Approximate values: calculated results with some random noise added.

Here the pair binding energy (positive if bound) for neutral pair from neutral constituents for an Al-on-Zr substitution next to a Sc-on-Hf substitution (Al_Zr–Sc_Hf) in Hf1 O4 Zr1 (Pc, #7, ordered alloy) (remark: the host may rearrange around Al_Zr–Sc_Hf(0); Al_Zr–Sc_Hf can rearrange into a lower defect) is given by approximate HSE06 as 1.4 eV.
Next is Li on Ga's site next to Zn on Ga's site in wurtzite GaN (P63mc) (remark: the host may rearrange around Li_Ga–Zn_Ga(+1); a lower state of Li_Ga–Zn_Ga(+1) may be missing; the host may rearrange around Li_Ga–Zn_Ga(0)), where approximate HSE06 puts the (+1/0) charge transition level above the VBM at 0.46 eV.
Approximate r²SCAN+rVV10 with HSE06 band edges | a vertical PtS2/MoxW1−xS2 (x = 0.75) heterostructure of monolayers (remark: this method failed a lab check: barrier for holes) | valence band offset ΔEv (positive if lower in the top layer) | about 0.58 eV
For orthorhombic CuSe2(010) deposited on B2 PrHg(100), the approximate r²SCAN+rVV10 separation work is 1.41 J/m².
Property: ΔE_seg (bulk reference); system: the P dopant occupying void site 2, surrounded by 3 Zr and 3 Si atoms, in the film of amorphous-Zr0.50Si0.50-on-Si contact sample 2; approximate HSE06 (VASP, unrelaxed) value: about -0.41 eV.
The bulk-to-interface segregation energy ΔE_seg (In0.5Ga0.5As bulk reference) that approximate r2SCAN assigns to Se substituting for As or P at the In0.5Ga0.5As/InP(001) interface (0.72×10¹⁴ atoms/cm²) is -0.05 eV.
Note that the approximate HSE06 (−1/−3) charge transition level above the VBM for Ge on Zr's site next to Y on Zr's site in monoclinic ZrO2 (P21/c) is about 3.59 eV.
For a vertical phosphorene/BiI3 heterostructure of monolayers (remark: this method failed a lab check: barrier for holes), we find the approximate r²SCAN+rVV10 with HSE06 band edges valence band offset ΔEv (positive if lower in the top layer) to be about -1.58 eV.
Result for a PbHfO3/LaScxY1−xO3 (x = 0.25) heterostructure grown on PbHfO3(001) (remark: this method failed a lab check: barrier for electrons), approximate dielectric-dependent hybrid with spin–orbit coupling level, conduction band offset ΔEc (positive if lower in the first layer): about 2.5 eV.
Evaluating the Eb(sol–vac) (attraction positive) for the Zn–vacancy pair moving on the Au sublattice in Au (Fm-3m, #225, fcc) with approximate r2SCAN gives 0.1 eV.
For P63mc GaN(0001)A on P63/mmc InGaO3(0001), we find the approximate r²SCAN+rVV10 with HSE06 band edges conduction band offset ΔEc (positive if lower in the substrate) to be 0.5 eV.
The approximate HSE06 with spin–orbit coupling number for the conduction band offset ΔEc (positive if lower in the first layer) of a ZnxMg1−xS (x = 0.75)/CdxMg1−xS (x = 0.6875) heterostructure grown on ZnSe(001) is about -0.59 eV.
According to approximate r²SCAN+rVV10 with HSE06 band edges, the conduction band offset ΔEc (positive if lower in the substrate) for cubic Ge(110) on top of orthorhombic Sb2S3(100) equals 0.11 eV.
Turning to a C-on-Si substitution next to K at an interstitial site (C_Si–K_i) in alpha-quartz SiO2 (remark: the host may rearrange around C_Si–K_i(-1); the host may rearrange around K_i(-1)), the approximate r2SCAN pair binding energy (positive if bound) for C_Si^0 + K_i^-1 -> (C_Si–K_i)^-1 amounts to about 2.24 eV.
Question: For Be migration by the interstitial mechanism in GeO2 (P42/mnm, rutile, charge +2), what is the upper-bound estimate of the three-dimensional migration energy barrier in approximate r2SCAN? Answer: 2.23 eV.
The approximate HSE06 number for the (+2/+1) charge transition level below the CBM of a Nb-on-Zr substitution next to a native O interstitial (Nb_Zr–O_i) in baddeleyite (ZrO2) (remark: Nb_Zr–O_i(+1) is lower with its parts further apart) is 4.7 eV.
The energy at the top of the highest solute-atom jump that approximate HSE06 assigns to the Fe–vacancy pair moving on the Ga sublattice in Ga1 N1 (P6_3mc, #186, wurtzite, triply negative, unpaired electrons: 5) is about 1.28 eV.
Modelling Cl_i migration in Al1 La1 O3 (R-3c, #167, rhombohedral, singly positive) with approximate r2SCAN, one finds that the migration energy (Em) for three-dimensional transport is 2.1 eV.
